NbMn2Co4Sn4 (No. 123) by ML-r²SCAN -> E_f 0.0 eV per atom
BaMn(PO4)2 (P-3) by ML-r2SCAN+U -> E_f -2.6 eV per atom